Wherever a method is named below, the value is a machine-learned estimate of what it would give, not a calculation or measurement. Some random noise has been added.

Going by ML-DFT (r2SCAN), the segregation energy per atom (most stable interface position minus a position inside the semiconductor) for Sc at an interstitial site at the interface between ZrRh3 and Si (001) (remark: an idealized interface) should be about -3.2 eV.
The ML-DFT (r2SCAN) data give the dopant segregation energy (positive if the dopant prefers the semiconductor interior to every interface site) for V2Ga5 on SiGe (001) with Be substituting for Si at the interface (remark: an idealized interface) as -0.60 eV.
The ML-DFT (r2SCAN) prediction for the segregation energy of B occupying one Si site at the interface that Si (001) forms with W (bcc) (remark: an idealized interface) is -0.50 eV.
The ML-hybrid DFT (HSE06) data give the binding energy (positive if they attract) (between neutral defects) for S_N-Ru_i in hexagonal BN as 1.80 eV.
The entry for the K (110)/Si-ended La2SiO5 (010) junction incorporating Cl at a coverage of 1.67 ML (remark: this method failed a lab check: a work of adhesion's change between two substrates) records the ML-r²SCAN+rVV10 relaxed work of separation (impurity left on the energetically preferred surface) as about 0.5 J m⁻².
Within ML-hybrid DFT (HSE06), the binding energy E$_b$ (energy cost of separating the pair) for neutral pair from neutral constituents for the niobium-iron pair (Nb$_{\mathrm{i}}$–Fe$_{\mathrm{i}}$) in zinc-blende Si$_{0.5}$Ge$_{0.5}$ (ordered alloy) comes to 1.2 eV.
Modelling the Si_Ge substitutional defect where a-Al0.8Y0.2O1.5 meets Ge (001) (remark: an idealized interface; a learned potential made the glass) with ML-DFT (r2SCAN), one finds that the interface segregation energy is -1.7 eV.
In the ML-hybrid DFT (HSE06) description of P on Ge's site next to vanadium on Ge's site in diamond-cubic Ge (Fd-3m), the binding energy (positive if they attract) (between neutral defects) is 1.44 eV.
